Machine-learning estimates, not calculations

Task: estimate the estimated r²SCAN+rVV10 result for ruthenium (10-11) on top of RuGe (110) (remark: this method failed a lab check: work of separation).
Answer: interface separation energy 4.1 J/m²

Q: What does estimated r²SCAN+rVV10 give for Pm-3n Nb3Pt(110) on Pnma TiSi(110)?
A: The interface separation energy is 4.7 J/m².

Task: estimate the estimated r²SCAN+rVV10 result for I-42m V3S(110) on Im-3m Li(111).
Answer: interface separation energy 1.7 J/m²

Q: What does estimated r²SCAN+rVV10 give for Be(0001) on TiSi2(001) (C49 structure) (remark: this method has passed no lab check, and failed one on pairs that react)?
A: The work of interfacial separation per unit area is 2.4 J/m².